CdSe (000-1)/TiS interface by ML-r2SCAN with HSE06 band edges (remark: this method failed a lab check) -> Schottky barrier height for electrons 0.1 eV
InGaP2 (110)/ScRh3 interface by ML-r2SCAN with HSE06 band edges (remark: this method failed a lab check) -> Schottky barrier height for electrons 0.8 eV
Na on BAs(001) by ML-r2SCAN with HSE06 band edges (remark: this method failed a lab check) -> Schottky barrier height for electrons 1.5 eV
InAlAs2 (001)/Zr3Cu4Si2 interface by ML-r2SCAN with HSE06 band edges (remark: this method failed a lab check) -> Schottky barrier height for electrons 0.5 eV
diamond (111)/NbCr2 interface by ML-r2SCAN with HSE06 band edges (remark: this method failed a lab check) -> Schottky barrier height for electrons 4.0 eV
Si (001)/TiRu interface by ML-r2SCAN with HSE06 band edges (remark: this method failed a lab check) -> Schottky barrier height for electrons 0.4 eV
H-terminated diamond (110)/Mo3Si interface by ML-r2SCAN with HSE06 band edges (remark: this method failed a lab check) -> Schottky barrier height for electrons 4.9 eV
SiGe (001)/ScNiGa2 interface by ML-r2SCAN with HSE06 band edges (remark: this method failed a lab check) -> Schottky barrier height for electrons 0.4 eV
Ti2Ga on 6H-SiC(000-1) by ML-r2SCAN with HSE06 band edges (remark: this method failed a lab check) -> Schottky barrier height for electrons 0.7 eV
ZnO (0001)/Mo3Os interface by ML-r2SCAN with HSE06 band edges (remark: this method failed a lab check) -> Schottky barrier height for electrons -0.3 eV
ZrRu on ZnO(10-10) by ML-r2SCAN with HSE06 band edges (remark: this method failed a lab check) -> Schottky barrier height for electrons -0.2 eV
SiGe (110)/Ti5Sn3 interface by ML-r2SCAN with HSE06 band edges (remark: this method failed a lab check) -> Schottky barrier height for electrons 0.6 eV
GaN (10-10)/Nb3In interface by ML-r2SCAN with HSE06 band edges (remark: this method failed a lab check) -> Schottky barrier height for electrons 0.9 eV
Ga2AsSb (001)/TiRe interface by ML-r2SCAN with HSE06 band edges (remark: this method failed a lab check) -> Schottky barrier height for electrons 0.1 eV
CdTe (110)/Ta2AlC interface by ML-r2SCAN with HSE06 band edges (remark: this method failed a lab check) -> Schottky barrier height for electrons -0.2 eV
c-BN (110)/V3Ir interface by ML-r2SCAN with HSE06 band edges (remark: this method failed a lab check) -> Schottky barrier height for electrons 3.0 eV
GaSb (110)/HfMo2 interface by ML-r2SCAN with HSE06 band edges (remark: this method failed a lab check) -> Schottky barrier height for electrons 0.3 eV
c-BN (001)/LaSi2 interface by ML-r2SCAN with HSE06 band edges (remark: this method failed a lab check) -> Schottky barrier height for electrons 3.3 eV
Si (111)/NiSb interface by ML-r2SCAN with HSE06 band edges (remark: this method failed a lab check) -> Schottky barrier height for electrons 0.6 eV
Pd3P on AlN(0001) by ML-r2SCAN with HSE06 band edges (remark: this method failed a lab check) -> Schottky barrier height for electrons 2.7 eV
PdSb2 on Si(110) by ML-r2SCAN with HSE06 band edges (remark: this method failed a lab check) -> Schottky barrier height for electrons 0.7 eV
diamond (001)/TiNi3 interface by ML-r2SCAN with HSE06 band edges (remark: this method failed a lab check) -> Schottky barrier height for electrons 4.3 eV
AlAs (110)/Gd3Si5 interface by ML-r2SCAN with HSE06 band edges (remark: this method failed a lab check; 4f levels left out) -> Schottky barrier height for electrons 0.8 eV
β-Ga2O3 (-201)/VSb2 interface by ML-r2SCAN with HSE06 band edges (remark: this method failed a lab check) -> Schottky barrier height for electrons 0.4 eV